Neural-network predictions for materials that may not exist (not first-principles results)

ML-GGA-PBEsol run on Nb2GaK3O8 (No. 164) finished: static ε_r = 12.5
ML-r²SCAN run on Pt4Y3Ca (No. 47) finished: B_0 = 105 GPa
ML-r²SCAN run on MgLiP (No. 194), (10-11) face, from the bulk band edges finished: ionization potential (IP) = 3.57 eV
ML-r2SCAN+rVV10 run on F-43m InP(111)B on Pm-3m LaSn3(100) (remark: this method failed a lab check) finished: ideal work of separation = 1.65 J m-2
ML-r2SCAN+rVV10 with HSE06 band edges run on rock-salt ThSe (100)/tetragonal K2HgO2 (001) (remark: this method failed a lab check) finished: electron injection barrier = 1.04 eV
ML-r2SCAN+rVV10 with HSE06 band edges run on TaN (110)/ML InSe (remark: this method failed a lab check) finished: electron injection barrier = 0.99 eV
ML-HSE06 with spin–orbit coupling run on Al0.5Ga0.5As/In0.0625Al0.25Ga0.6875As0.5P0.5 interface, coherently strained to (110)-oriented In0.125Ga0.875As (remark: this method failed a lab check) finished: conduction band step from the first layer to the second layer = -0.15 eV
ML-r2SCAN+rVV10 run on HfSi (210) (FeB type)/Y (0001) interface (remark: this method failed a lab check) finished: ideal work of separation = 2.75 J m-2
ML-HSE06 with spin–orbit coupling run on Zn0.375Cd0.625Se/InAs0.1875P0.8125 interface, coherently strained to (001)-oriented AlP0.4375Sb0.5625 (remark: this method failed a lab check) finished: valence band step from the second layer to the first layer = -0.46 eV
ML-r²SCAN run on amorphous Mg16.9Ta16.9Al3.8O57.4N5 (remark: a learned potential made the glass) finished: formation energy = -2.79 eV atom⁻¹
ML-r2SCAN+rVV10 with HSE06 band edges run on hexagonal MoTe2 (0001)/rhombohedral CrGeTe3 (0001) heterostructure finished: valence band step from the substrate to the film = -0.03 eV
ML-r2SCAN+rVV10 run on Fe3As2Pd3S10 (P4/mmm), (100) surface finished: surface energy σ = 0.61 J m-2